Machine-learning estimates for known or invented materials.

[ML-r2SCAN] Hf9Ga2O6 in P-31m: states at Fermi level = 0.31 per eV per atom